| Compound | Symmetry | Theory | Intrinsic resistivity at 300 K [μΩ-cm] |
|---|---|---|---|
| Sc2NbZn3Be12 | P6/mmm, #191 | ML-r2SCAN | 16.0 |
| MgGa7 | Fm-3m, #225 | ML-r2SCAN | 9.8 |
| La3Mg2Ge4 | C2/m, #12 | ML-r2SCAN | 81 |
| Hf2Ir3Sn2 | R3m, #160 | ML-r2SCAN | 113 |
| Ir3Cu2 | Cmcm | ML-r2SCAN | 20.1 |
| DyMg2Al2Sn4 | P63/mmc, #194 | ML-r2SCAN | 25.8 |
| Pd4Ag3Hg | Amm2, #38 | ML-r2SCAN | 4.08 |
| Zr3Ni4N4 | I4mm, #107 | ML-r2SCAN | 44.0 |
| Zn6In2N | Cm, #8 | ML-r2SCAN | 21.5 |
| Ca5Pd2 | C2/c, #15 | ML-r2SCAN | 25.7 |
| HfSn3 | Pm-3m, #221 | ML-r2SCAN | 27.6 |
| V5Cr4Fe6Te15 | P21/m, #11 | ML-r2SCAN | 203 |